{"formula": "LaSePd2Sn2", "sg": "P-3m1", "xc": "ML-DFT-r2SCAN", "bulk modulus [GPa]": 85}
{"formula": "PdPt2Cu", "sg": "P4/mmm", "xc": "ML-DFT-r2SCAN", "energy of formation [eV per atom]": -0.10}
{"formula": "ScSi/N-terminated diamond (001) Schottky contact", "xc": "ML-DFT-r2SCAN", "interface energy [J/m²]": 1.35}
{"formula": "CsK2ReTe4", "sg": "P-1", "xc": "ML-DFT-r2SCAN", "hole mass [m_e]": 3.10}
{"formula": "junction between ZnSe and InxAl1−xP (x = 0.3125), pseudomorphic on GaAs(110)", "xc": "ML-HSE06 with spin–orbit coupling", "remark": "this method failed a lab check", "electron barrier from the first layer into the second [eV]": 0.06}
{"formula": "Rb2InO3F", "sg": "P4/nmm", "xc": "ML-DFT-r2SCAN", "mean electron mass [electron masses]": 0.59}
{"formula": "MgCoRhIr (110) surface", "sg": "F-43m", "xc": "ML-DFT-r2SCAN", "work function [eV]": 4.54}
{"formula": "Nb3In on GaN(10-10)", "xc": "ML-r2SCAN with HSE06 band edges", "remark": "this method failed a lab check", "electron barrier [eV]": 0.89}
{"formula": "Ca6Zn5Al", "sg": "Immm", "xc": "ML-DFT-r2SCAN", "energy of formation [eV per atom]": -0.23}
{"formula": "CuC4OTaH7Cl (010) surface", "sg": "C2/m", "case": "from the bulk band edges", "xc": "ML-r2SCAN+rVV10", "ionization potential [eV]": 5.06}
{"formula": "Co2GePd4Ru3Pt3", "sg": "C2/m", "xc": "ML-DFT-r2SCAN", "shear modulus [GPa]": 85}
{"formula": "film of Au (001) on CuAl2-type Mo2B (101)", "xc": "ML-r2SCAN+rVV10", "remark": "this method failed a lab check", "work of separation [J/m²]": 3.46}
{"formula": "a-Si–Sr–O (23.7 at.% Si, 14.5 at.% Sr and 61.8 at.% O)", "xc": "ML-DFT-r2SCAN", "remark": "a learned potential made the glass", "predicted gap with tail states [eV]": 4.30}
{"formula": "AuCa on amorphous ZrO2 with 4.5 O/nm² between them", "xc": "ML-DFT-r2SCAN", "remark": "a learned potential made the glass; this method failed a lab check", "effective work function [eV]": 3.78}
{"formula": "Cs3Ti8O8N4", "sg": "P-3m1", "xc": "ML-DFT-r2SCAN", "bulk modulus [GPa]": 100}
{"formula": "Y6Au2N", "sg": "P21/c", "xc": "ML-DFT-r2SCAN", "bulk modulus [GPa]": 72}